crystal & symmetry & method & remark & result \\
\hline
K1 Mo1 O6 P1 & Fddd, orthorhombic & ML-HSE06 & - & electronic part of the relative permittivity (ε_el) 2.9 \\
In0.1875Ga0.8125As0.25Sb0.75/AlAs on GaAs(001) & - & ML-HSE06+SOC & this method failed a lab check & conduction band lineup (second layer measured from the first layer) 0.0 eV \\
orthorhombic ZrSi2(001)/cubic La2Hf2O7(110) & - & ML-r²SCAN+rVV10 & this method failed a lab check & work of separation 0.9 J m⁻² \\
ordered MgTe0.5S0.5 & P-4m2, tetragonal & ML-r²SCAN & without LO-TO splitting & highest optical phonon frequency at Γ 323 cm⁻¹ \\
CuFeGa2 & I4/mmm & ML-r²SCAN & - & B_0 125 GPa \\
Pm-3m ZrIr3(110) on Pca21 ZrO2(100) & - & ML-r²SCAN+rVV10 with HSE06 band edges & this method failed a lab check & n-type SBH 1.7 eV \\
Ca7CoZr12O32 & Cm & ML-r²SCAN & - & static ε_r 16 \\
α-silicon nitride-type Si3N4(10−10)–Fe(110) interface & - & ML-r²SCAN+rVV10 & this method failed a lab check & work of separation 3.0 J m⁻² \\